Surrogate-model predictions

ML-HSE06 run on silicon, nearest-neighbor pair of an extra, interstitial Cu atom and an Ag atom occupying a Si site finished: binding energy (positive if they attract) (Ag_Si(0) + Cu_i(+1) → Ag_Si–Cu_i(+1)) = 0.61 eV
surrogate HSE06 run on Hf0.5Zr0.5O2 in hafnia's polar orthorhombic form, with Hf and Zr in alternate (001) planes, I interstitial [-1] finished: diffusion barrier = 1.08 eV
surrogate HSE06 run on β-Ga2O3, interstitial O and the Ga vacancy on neighbouring sites (remark: shallow levels aren't counted) finished: depth of the +2/+1 level below the CBM = 3.14 eV
ML-estimated HSE06 run on CaF2 (Fm-3m), Na_Ca-Ti_Ca complex (remark: shallow levels aren't counted) finished: ε(-1/-2) − E_V = 9.37 eV
estimated HSE06 run on litharge-type SnO, Fe on Sn's site next to Sc on Sn's site finished: binding energy (positive if they attract) (Fe_Sn(+1) + Sc_Sn(+1) → Fe_Sn–Sc_Sn(+2)) = -0.03 eV
estimated r2SCAN run on BN, Au_int in charge state -1, zinc-blende finished: kinetic barrier to long-range diffusion = 2.14 eV
ML-predicted HSE06 run on zinc-blende InP, single Cr interstitial with a single Se atom replacing P as its nearest neighbour finished: binding energy (positive if they attract) (Fermi level at mid-gap) = -0.29 eV
ML-predicted HSE06 run on wurtzite AlN (P63mc), Se on N's site next to Si on Al's site finished: neutral complex dissociation energy = 1.76 eV
surrogate HSE06 run on α-quartz SiO2, Zn-on-Si substitution next to substitutional Fe on the Si site finished: binding energy (positive if they attract) (Fe_Si(+1) + Zn_Si(0) → Fe_Si–Zn_Si(+1)) = 1.08 eV
surrogate HSE06 run on m-HfO2, Mo_Hf-Ti_Hf complex finished: defect-pair binding energy for Mo_Hf(+1) + Ti_Hf(0) → Mo_Hf–Ti_Hf(+1) = 0.07 eV
ML-HSE06 run on BeO, Au on interstitial sites with charge -1, wurtzite finished: kinetic barrier to long-range diffusion = 1.16 eV
estimated HSE06 run on 3C-SiC, Al on C's site next to Al on Si's site finished: binding energy (positive if they attract) (Al_C(+2) + Al_Si(-1) → Al_C–Al_Si(+1)) = 1.62 eV
ML-HSE06 run on MgO (Fm-3m), nearest-neighbor pair of Zr substituting for Mg and substitutional La on the Mg sublattice finished: charge-neutral pair binding energy = 0.62 eV
estimated r2SCAN run on CdTe, B_i carrying total charge 0, zinc-blende finished: energy barrier for diffusion (excluding formation) = 0.76 eV
ML-estimated HSE06 run on tetragonal SrTiO3, tellurium at an oxygen site beside sulfur on the oxygen site finished: stabilization energy of the pair in S_O(+2) + Te_O(0) → S_O–Te_O(+2) = 0.58 eV
ML-HSE06 run on alpha-GaN, substitutional manganese on the gallium sublattice next to substitutional yttrium on the gallium sublattice (remark: shallow levels aren't counted) finished: ε(+1/0) measured down from the conduction band edge = 2.32 eV